Predictions of a model fitted to DFT for materials that may not exist (not calculations)

monoclinic Hf₂Pt₂In₃Ta in Cm was studied in ML-r²SCAN, where its unscreened Drude ħω_p equals 2.75 eV.
hexagonal Ta₂Ga₂Fe₆Mo₂As in P6₃mc was studied in ML-r²SCAN, where its cohesive energy equals 5.01 eV atom⁻¹.
monoclinic SrBa₁₂Zn₂₃O₃₆ in Cm was studied in ML-r²SCANh, where its volume equals 15.1 Å³/atom.
tetragonal LiTaN₂ in I4₁/amd was studied in ML-r²SCAN shifted to the HSE06 gap + spin-orbit coupling, where its index of refraction for c-polarized light (589 nm) equals 3.39.
Within ML-r²SCAN+rVV10, monoclinic ZnAl₂Cl₈ in C2/m is found to have a vibrational Helmholtz energy A_vib at 50 K of 37.5 meV atom⁻¹.
tetragonal Ca₃Y₅ in P4/mmm was studied in ML-r²SCAN, where its Im ε_inter at ħω = 1 eV equals 32.9.
Cs2NaGaBi2 in Ibam was studied in ML-r²SCAN + spin-orbit coupling, where its coefficient α of the SOC-induced valence-band spin splitting equals 0.0000 eV Å.
Within ML-r²SCAN, triclinic La₃Au₄Sc₄ in P1 is found to have a spectral reflectance R(λ) at 450 nm of 50.1 %.